Crystal; Theory; Remark; Band offset CBM(film) − CBM(substrate) [eV]
R-3m KPrS2(10-14) on P213 ZrOS(100); ML-r2SCAN+rVV10 with HSE06 band edges; 4f levels left out; -0.42
I4/mmm Li2CN2(101) on C2/m As2Te3(100); ML-r2SCAN+rVV10 with HSE06 band edges; -; 3.66
tetragonal InGaAs2(100) [zincblende (110)]/cubic TiNiSn(110) heterostructure; ML-r2SCAN+rVV10 with HSE06 band edges; -; -0.23
orthorhombic BaI2(101)/normal spinel MgIn2S4(100) heterostructure; ML-r2SCAN+rVV10 with HSE06 band edges; -; 1.69